Neural-network predictions (not calculations).

## Fe3Ge on Si(111), with segregated H
ML-DFT (r2SCAN) results
specific interface energy γ_i: 1.6 J m⁻²

## Ir2Si/c-BN(001) contact
ML-DFT (r2SCAN) results
specific interface energy γ_i: 3.8 J m⁻²